Surrogate-model predictions

4H-SiC, Ga on the C site paired with a C atom at an interstitial site
functional: estimated HSE06
binding energy with the Fermi level at the conduction band's bottom: -0.14 eV

β-Ga2O3, single H interstitial adjacent to the K interstitial
functional: ML-estimated HSE06
remark: shallow levels aren't counted
transition level above valence band (+2/0): 4.11 eV

ZB InP, substitutional As on the In sublattice paired with Na at an In site
functional: ML-predicted HSE06
binding energy (positive if they attract) (As_In(+2) + Na_In(-2) → As_In–Na_In(0)): 1.33 eV

zinc-blende GaAs, Ca on Ga's site next to Fe on Ga's site
functional: ML-predicted HSE06
binding energy (positive if they attract) (Ca_Ga(-1) + Fe_Ga(0) → Ca_Ga–Fe_Ga(-1)): 0.09 eV

HfSiO4 in I41/amd, La on Hf's site next to Sr on Hf's site
functional: ML-estimated HSE06
remark: shallow levels aren't counted
ε(-1/-3) − E_V: 1.46 eV

zinc-blende SiGe in F-43m, first-neighbour pair formed by one B atom in place of a host Ge atom and a single P atom replacing Si, an ordered alloy
functional: estimated HSE06
energy released by the reaction B_Ge(-1) + P_Si(+1) → B_Ge–P_Si(0): 0.23 eV

h-BN, P on N's site next to Sc on B's site
functional: ML-estimated HSE06
binding energy (positive if they attract) (between neutral defects): 0.05 eV

alpha-quartz SiO2 in P3221, complex of the As_Si substitutional defect and a single Li interstitial at nearest-neighbour separation
functional: ML-predicted HSE06
remark: shallow levels aren't counted
transition level above valence band (+2/+1): 2.83 eV

bixbyite In2O3 in Ia-3, Hf in place of one In atom paired with Nb substituting for In
functional: ML-estimated HSE06
binding energy for all-neutral constituents: -0.57 eV

monoclinic ZrO2 in No. 14, Na interstitial complexed with a vanadium interstitial
functional: ML-HSE06
binding energy of the complex (positive if bound) for n-type limit, EF = Ec: 0.52 eV

BeO in P63mc, interstitially diffusing Hf [0], wurtzite
functional: estimated HSE06
migration energy: 1.67 eV

2H-MoS2 in P63/mmc, C interstitial paired with a K interstitial
functional: ML-estimated HSE06
remark: shallow levels aren't counted
transition level above valence band (+3/+2): 0.08 eV

wurtzite GaN in P63mc, complex of the F-on-N substitution and La substituting for Ga at nearest-neighbour separation
functional: ML-estimated HSE06
remark: shallow levels aren't counted
ε(+2/0) above the valence band maximum: 2.5 eV

monoclinic HfO2 in P21/c, Cu_i-H_i complex
functional: ML-HSE06
remark: shallow levels aren't counted
position of the +2/0 level above the VBM: 3.64 eV

Si, Zr(i)(+2), diamond-cubic
functional: ML-predicted HSE06
migration barrier: 1.84 eV

wurtzite AlN in P63mc, Li on Al's site next to interstitial O
functional: ML-HSE06
remark: shallow levels aren't counted
transition level above valence band (+2/+1): 0.27 eV

zinc-blende GaSb, vacant Ga site paired with a single Mg atom replacing Ga at nearest-neighbour distance
functional: ML-estimated HSE06
neutral-state association energy: 0.37 eV

HfZrO4 in Pc, B on Hf's site next to Y on Zr's site, an ordered alloy
functional: ML-predicted HSE06
remark: shallow levels aren't counted
transition level above valence band (-2/-4): 5.44 eV

α-Al2O3, B at an Al site paired with an extra, interstitial C atom
functional: ML-HSE06
binding energy of the neutral pair: 1.95 eV

ZnTe in F-43m, Cu_Zn-V_Zn pair [-3], zinc-blende
functional: ML-estimated r2SCAN
migration barrier: 1.31 eV

alpha-SnO, extra H atom between lattice sites in the first coordination shell of the Mn interstitial
functional: estimated HSE06
binding energy (positive if they attract) (Fermi level at the conduction band's bottom): 0.25 eV

InGaZnO4 in P2/m, Fe on Ga's site next to Hf on In's site, an ordered alloy
functional: estimated HSE06
complex binding energy with E_F at the valence band's top: -0.13 eV

zinc-blende CdTe, substitutional fluorine on the tellurium sublattice next to an extra, interstitial hydrogen atom
functional: estimated HSE06
neutral binding energy: 1.78 eV

rutile GeO2 in P42/mnm, complex of a N atom occupying an O site and P in place of one O atom
functional: ML-estimated HSE06
charge-conserving binding energy for N_O(-1) + P_O(-1) → N_O–P_O(-2): -0.26 eV